# Machine-learning estimates

ML-DFT-r2SCAN run on hexagonal BaZrTi3O9 in P-6c2, neutral missing O atom (v_O) finished: change in net spin moment caused by a single vacancy = 0.01 μB
ML-r2SCAN+rVV10 run on monoclinic Ga5As3Se3 in Cm, neutral missing Se atom (v_Se) finished: change in net spin moment caused by a single vacancy = 0.00 μB
ML-DFT-r2SCAN run on orthorhombic Nb3AsN in Cmcm, neutral missing N atom (v_N) finished: change in net spin moment caused by a single vacancy = 0.00 μB
ML-DFT-r2SCAN run on rhombohedral K2Ba2O3 in R-3m, neutral missing O atom (v_O) finished: change in net spin moment caused by a single vacancy = 0.01 μB
ML-DFT-r2SCAN run on rhombohedral Y2NiPd in R3m, neutral missing Y atom (v_Y) finished: change in net spin moment caused by a single vacancy = 0.00 μB
ML-r2SCAN+rVV10 run on cubic Rb8PtI6 in Fm-3m, neutral missing I atom (v_I) finished: change in net spin moment caused by a single vacancy = 1.03 μB
ML-DFT-r2SCAN run on Nb6BC3 in P21/m, neutral C vacancy finished: change in net spin moment caused by a single vacancy = 0.00 μB
ML-DFT-r2SCAN run on rhombohedral FeMnO3 in R-3, neutral missing O atom (v_O) finished: change in net spin moment caused by a single vacancy = 0.00 μB
ML-DFT-r2SCAN run on rhombohedral Th5N6Cl2 in R-3m, neutral missing N atom (v_N) finished: change in net spin moment caused by a single vacancy = 1.00 μB
ML-DFT-r2SCAN run on monoclinic Ti5Nb3C4 in Pm, neutral missing C atom (v_C) finished: change in net spin moment caused by a single vacancy = 0.00 μB
ML-DFT-r2SCAN run on cubic Ni2RhSi in F-43m, neutral missing Ni atom (v_Ni) finished: change in net spin moment caused by a single vacancy = -0.10 μB
ML-DFT-r2SCAN run on orthorhombic CuCo2NiPd2 in Cmmm, neutral missing Cu atom (v_Cu) finished: change in net spin moment caused by a single vacancy = 0.55 μB
ML-DFT-r2SCAN run on hexagonal Mo5ReC6 in P-62m, neutral missing C atom (v_C) finished: change in net spin moment caused by a single vacancy = 0.00 μB
ML-DFT-r2SCAN run on Lu6Co2In in Immm, neutral Lu vacancy finished: change in net spin moment caused by a single vacancy = 0.02 μB
ML-DFT-r2SCAN run on Y2Se3 in Fddd, neutral Se vacancy finished: change in net spin moment caused by a single vacancy = 0.01 μB
ML-DFT-r2SCAN run on triclinic Ba3Al4O9 in P-1, neutral missing O atom (v_O) finished: change in net spin moment caused by a single vacancy = 0.00 μB
ML-DFT-r2SCAN run on orthorhombic Cs12LiAg5BiTa5Se24 in F222, neutral missing Ag atom (v_Ag) finished: change in net spin moment caused by a single vacancy = 0.91 μB
ML-r2SCAN+rVV10 run on tetragonal Mg4Te3O in P-4m2, neutral missing Mg atom (v_Mg) finished: change in net spin moment caused by a single vacancy = 0.00 μB
ML-DFT-r2SCAN run on monoclinic Y4Zn3Si in Pm, neutral missing Y atom (v_Y) finished: change in net spin moment caused by a single vacancy = -0.29 μB
ML-r2SCAN+rVV10 run on monoclinic Tl3CrSn2Te6 in C2/m, neutral missing Sn atom (v_Sn) finished: change in net spin moment caused by a single vacancy = 0.00 μB
ML-DFT-r2SCAN run on GdHo2Ni5O12 in Immm, neutral O vacancy (remark: 4f moments left out) finished: change in net spin moment caused by a single vacancy = 1.99 μB
ML-DFT-r2SCAN run on rhombohedral Li4In5Ga5C4N6 in R-3, neutral missing N atom (v_N) finished: change in net spin moment caused by a single vacancy = 0.00 μB
ML-r2SCAN+rVV10 run on monoclinic K2GeTe4 in P2_1/c, neutral missing Te atom (v_Te) finished: change in net spin moment caused by a single vacancy = 0.00 μB
ML-DFT-r2SCAN run on monoclinic Sr2CaAl2N4 in C2/c, neutral missing N atom (v_N) finished: change in net spin moment caused by a single vacancy = 0.97 μB